Estimates for ideal, clean interfaces

| Compound | Theory | Remark | Result |
|---|---|---|---|
| Pm-3m ErMg(110) grown on Pm-3m BaSnO3(100) | estimated r2SCAN+rVV10 | this method failed a lab check: work of separation | separation work 3.41 J/m² |
| Pm-3m ZrRu(110) grown on I-42m Zr3GeO8(101) | estimated r2SCAN+rVV10 | this method failed a lab check: work of separation | separation work 2.63 J/m² |
| Pd(111)/Ca-terminated orthorhombic perovskite-structured CaZrO3(010) | estimated r2SCAN+rVV10 | this method failed a lab check: a work of adhesion's change between two substrates | ideal work of separation (W_sep) 1.24 J/m² |
| P4/nmm Bi2OS2(001) grown on P-4m2 InGaP2(001) [zincblende (100)] | estimated r2SCAN+rVV10 | - | separation work 0.57 J/m² |
| P4_2/mnm IrO2(100) grown on Pnnm NiSb2(010) | estimated r2SCAN+rVV10 | - | separation work 1.73 J/m² |
| P6_3/mmc Zn(0001) grown on I4/mcm W2B(001) | estimated r2SCAN+rVV10 | - | separation work 3.49 J/m² |
| R-3m NaInSe2(11-20) grown on Fm-3m RbBr(100) | estimated r2SCAN+rVV10 | - | separation work 0.32 J/m² |
| Fm-3m Ag(110) on I-4 Ti3Ge(110) | estimated r2SCAN+rVV10 | - | separation work 2.32 J/m² |
| Pm-3n Mo3Ge(100) grown on Cmc2_1 Rb2Se3(010) | estimated r2SCAN+rVV10 | this method failed a lab check: work of separation | separation work 1.73 J/m² |
| Fddd InOF(011) on Fm-3m GeTe(111) | estimated r2SCAN+rVV10 | - | separation work 0.61 J/m² |
| Fm-3m La(110) grown on Cmcm YSi(001) | estimated r2SCAN+rVV10 | - | separation work 2.07 J/m² |
| Pm-3m LaPb3(110) grown on P6_3/mcm Zr5Al3C(10-10) | estimated r2SCAN+rVV10 | - | separation work 1.94 J/m² |
| P6_3/mmc Zr3Al3C5(0001) grown on I-4 Ti3Ge(101) | estimated r2SCAN+rVV10 | - | separation work 2.68 J/m² |
| P6_222 NbSi2(10-11) grown on Pnma SnSe(100) | estimated r2SCAN+rVV10 | this method failed a lab check: work of separation | separation work 1.2 J/m² |
| I4/mmm Ca4As2O(101) grown on P-3m1 CaCd2As2(10-11) | estimated r2SCAN+rVV10 | - | separation work 1.37 J/m² |
| P213 PtAl(111) on P213 RhSi(111) | estimated r2SCAN+rVV10 | - | separation work 4.34 J/m² |
| Au(001) on ScPO4(100) (zircon structure) | estimated r2SCAN+rVV10 | this method failed a lab check: a work of adhesion's change between two substrates | ideal work of separation (W_sep) 0.53 J/m² |
| I4/mcm Hf2Si(001) grown on Ibam V6Si5(110) | estimated r2SCAN+rVV10 | - | separation work 4.15 J/m² |
| Imm2 Cu2GeTe3(010) grown on Fm-3m MgSe(100) | estimated r2SCAN+rVV10 | this method failed a lab check: work of separation | separation work 0.28 J/m² |
| Fm-3m LaS(100) grown on Cmcm YGe3(010) | estimated r2SCAN+rVV10 | - | separation work 1.63 J/m² |
| P6_3/mmc Ti2GaN(0001) grown on Fd-3m LaMg2(111) | estimated r2SCAN+rVV10 | - | separation work 2.91 J/m² |
| P2_1/c As2S3(010) grown on R-3m Sb2Te2Se(0001) | estimated r2SCAN+rVV10 | - | separation work 0.26 J/m² |
| Fm-3m Pd(110) grown on P6_3/mmc Al5C3N(0001) | estimated r2SCAN+rVV10 | this method failed a lab check: work of separation | separation work 2.69 J/m² |
| I4/m Zr5Te4(110) grown on Pmmn RuB2(100) | estimated r2SCAN+rVV10 | - | separation work 1.87 J/m² |